Surrogate-model predictions

surrogate HSE06 run on 4H-carborundum (No. 186), Hᵢ-Ba_Si associate finished: E_b (neutral pair from neutral constituents, positive means attraction) = 3.21 eV
surrogate HSE06 run on bixbyite diindium trioxide, Sc_In-K_In associate finished: E_b ((K_In-Sc_In)[-] from K_In[-] + Sc_In[0], positive means attraction) = 0.44 eV
ML-predicted HSE06 run on m-hafnium(IV) oxide, Coᵢ-C_O associate finished: E_b ((C_O-Coᵢ)[6+] from C_O[4+] + Coᵢ[2+], positive means attraction) = -1.18 eV
estimated HSE06 run on monoclinic ordered Hf₀.₅Zr₀.₅O₂ (No. 7), Naᵢ-La_Zr associate, alloy in an ordered configuration finished: E_b (E_F at the CBM, positive means attraction) = 0.3 eV
estimated HSE06 run on monoclinic InGaZnO₄ (indium gallium zinc oxide) (No. 10), Nᵢ-Kᵢ associate, alloy in an ordered configuration finished: E_b ((Kᵢ-Nᵢ)[+] from Kᵢ[+] + Nᵢ[0], positive means attraction) = 0.26 eV
ML-estimated HSE06 run on alpha-aluminum(III) oxide, Cu_Al-Be_Al associate finished: E_b (E_F at the CBM, positive means attraction) = -0.72 eV
surrogate HSE06 run on beta-gallium sesquioxide, pair made of a vanadium interstitial and Ta at the Ga position finished: E_b (E_F at the CBM, positive means attraction) = 0.6 eV
ML-estimated HSE06 run on cassiterite (tin(IV) oxide), Zn_Sn-Y_Sn associate finished: E_b ((Y_Sn-Zn_Sn)[+] from Y_Sn[0] + Zn_Sn[+], positive means attraction) = 1.19 eV